Estimates, from a fitted model

For each compound: ML-estimated longitudinal wave velocity [km/s]; ML-estimated coefficient of thermal conductivity [W/(m K)]; ML-estimated bulk modulus B [GPa]
Cs2PS3 | 2.69 0.71 14.9
Ce4InSbS9 | 4.29 0.78 57
Zn0.666Co0.074Fe0.18Mg0.08Al1.99O4 | 8.8 7.2 212
cesium nickel oxide (Cs2NiO2) | 2.94 1.33 23.1
Cd2SiH2O5 (Imm2) | 4.89 2.99 76
rhenium chromium boride (Re0.99Cr0.01B2) (P63/mmc, no. 194) | 7.6 79 365
Mg4AlCd3AgSe9 | 3.91 1.22 52
praseodymium chromium oxide (Pr2Cr3O12) | 4.60 2.28 57